# ML estimates (not simulated directly)

Formula & Symmetry & Case & Method & Remark & Result \\
\hline
monoclinic Ga$_2$CaO$_4$ & - & La dopant on a Ca site & ML-r2SCAN with HSE06 band edges & further charges may be stable & transition level above valence band (+1/0) 4.86 eV \\
Fe$_4$Se$_4$O$_{19}$ & P1, triclinic & - & ML-r2SCAN+U & - & shear modulus 24.9 GPa \\
Hf$_{0.9}$Sn$_{0.1}$O$_{1.71}$N$_{0.19}$/InGaAs$_2$ gate stack & - & - & ML-r2SCAN with hybrid band edges & a learned potential made the glass; this method failed a lab check & electron barrier 2.31 eV \\
Li(100)/hexagonal CdS(10$\bar{1}$0) interface & - & - & ML-r2SCAN+rVV10 & this method failed a lab check & work of separation 1.42 J/m² \\
Al$_{18.7}$Si$_{13.4}$Y$_{5.2}$O$_{62.7}$ glass & - & - & an ML model of a learned potential & - & density 2.98 g/cm³ \\
ZnTiO$_3$(0001)/CuInS$_2$(110) interface & - & - & ML-r2SCAN+rVV10 & this method failed a lab check & work of separation 0.93 J/m² \\
SrPt2S5 & P21/m & - & ML-r2SCAN+rVV10 & - & formation energy -0.89 eV per atom \\
Rb4Rh2Mo2N7 & P-1 & - & ML-r²SCAN & - & shear modulus 18.6 GPa \\
magnesium chromium nitride (Mg$_3$CrN$_4$) & Pmn2$_1$, orthorhombic & - & ML-r²SCAN & - & formation energy -0.89 eV per atom \\
Ni-Pd-Ga compound Ni$_7$PdGa$_8$ & P$\bar{1}$, triclinic & neutral Ga-site vacancy, Ga-rich conditions & ML-r²SCAN & - & formation energy 1.51 eV \\
Y2Se3 & Fddd & Gd on Y's site, in the growth that favours it most & ML-r2SCAN+rVV10 with HSE06 band edges & further charges may be stable & formation energy with Fermi level in mid gap -0.03 eV \\
ZrHf$_3$La$_{12}$B$_4$O$_{32}$ & P3m1, trigonal & - & ML-r²SCAN & - & electronic permittivity 4.09 \\
Ca12Mg6Sb4As2S9 & C2/m & - & ML-HSE06 & - & estimated band gap 1.52 eV \\
zinc tin phosphide (ZnSnP$_{14}$) & Pnma, orthorhombic & Ge dopant on a P site & ML-DD-RSH-CAM & further charges may be stable & transition level above valence band (+1/0) 0.27 eV \\
Ti$_{13.9}$Ta$_{10.7}$Si$_{6.9}$O$_{68.5}$ glass & - & - & ML-r²SCAN & a learned potential made the glass & formation energy -2.88 eV/atom \\
AgCuCdGe$_5$S$_{12}$ & I$\bar{4}$, tetragonal & - & ML-r2SCAN and r2SCAN+rVV10 & - & electronic permittivity 6.06 \\
Ca-Mg-Zn compound CaMg$_3$Zn & P2$_1$/m, monoclinic & - & ML-r²SCAN & - & shear modulus 17.7 GPa \\
Ba6Sn2O & P21/c & - & ML-HSE06 & - & estimated band gap 0.15 eV \\
strontium zinc zirconium oxide (Sr$_{26}$Zn$_{12}$ZrO$_{40}$) & Cm, monoclinic & (2 0 $\bar{1}$)-oriented surface & ML-r²SCAN & - & ionization energy 3.94 eV \\
minrecordite (CaZnC$_2$O$_6$) & - & (0001)-oriented surface, from the bulk band edges & ML-r²SCAN & - & ionization energy 6.89 eV \\
monolayer PdSe2 on Co(0001) & - & - & ML-r2SCAN+rVV10 & - & unrelaxed work of separation 2.96 J/m² \\
Si$_{14.3}$Nb$_{8.9}$Zr$_{8.6}$O$_{68.2}$ glass & - & - & ML-r2SCAN+rVV10 & a learned potential made the glass & formation energy -3.08 eV/atom \\
Sb$_7$H$_{15}$C$_7$N$_5$O$_4$ & P422, tetragonal & - & ML-HSE06 & - & estimated band gap 1.94 eV \\
P-31c Ti6O(0001) on Fm-3m CdTe(100) & - & - & ML-r2SCAN+rVV10 with HSE06 band edges & this method failed a lab check & electron barrier -0.57 eV \\
SrAl2O4 & P63 & interstitial Br & an ML model of the study of a defect (r2SCAN, against HSE06's band edges) & further charges may be stable & defect's formation energy in mid-gap, under the growth that favours it 2.25 eV \\
double-layer TaRuTe$_4$ & - & - & ML-r2SCAN+rVV10 & this method failed a lab check & work of separation 0.365 J/m² \\
Mg2Al3Cu6Ni2 & P4mm & - & ML-r²SCAN & - & formation energy -0.22 eV per atom \\
Pb3(PO4)2 & P1 & at 300 K & ML-r2SCAN+rVV10 & - & isotopically pure lattice thermal conductivity 0.84 W/(m K) \\
AuSn2 & P-3m1 & (0001) surface & ML-r2SCAN+rVV10 & - & surface energy 0.61 J/m² \\
niobium vanadium silicide (Nb$_3$V$_3$Si$_2$) & R32, rhombohedral & - & ML-r²SCAN & - & formation energy -0.45 eV per atom \\
Hf-V-Sn compound HfVSn & P4/nmm, tetragonal & - & ML-r²SCAN & without LO-TO splitting & highest zone-center phonon 256 cm⁻¹ \\
gallium telluride (Ga$_2$Te$_3$) & Cc, monoclinic & - & ML-r²SCAN & - & mean linear thermal expansion at 300 K 10.6 ppm/K \\